Estimated by a model fitted to DFT

monoclinic HfO2, complex of P substituting for Hf and Sr on the Hf sublattice at nearest-neighbour separation; surrogate HSE06; complex binding energy with E_F at mid-gap 1.3 eV